- ScAlN2 (110) [wurtzite (10-10)] grown on tetragonal BaTiO3 (100): ML-r²SCAN+rVV10 with HSE06 band edges valence band offset Ev(ScAlN2) − Ev(BaTiO3) 1.4 eV